Output of a DFT surrogate for possibly hypothetical materials (not calculations)

formula, functional, remark, ideal work of separation [J/m2]
"P-3m1 Sc2C(0001) on P3221 SiO2(10-11), fit 2", ML-r²SCAN+rVV10, this method failed a lab check, 3.41
VNi3(001)/silver metasilicate (010), ML-r²SCAN+rVV10, this method failed a lab check, 2.95
lithium bromide (100)/barium tungstate (112), ML-r²SCAN+rVV10, this method failed a lab check, 0.60
dinickel silicide (100)/Ca4Sb2O(001), ML-r²SCAN+rVV10, this method failed a lab check, 1.85
YAg(100)/Ag2ZnSiO4(010), ML-r²SCAN+rVV10, this method failed a lab check, 3.94
Nb3Au(100)/titanium(0001), ML-r²SCAN+rVV10, this method failed a lab check, 4.55
titanium trialuminide (001)/NbIr(101), ML-r²SCAN+rVV10, this method failed a lab check, 4.39
potassium magnesium hydride (100)/cadmium oxide (100), ML-r²SCAN+rVV10, this method failed a lab check, 0.85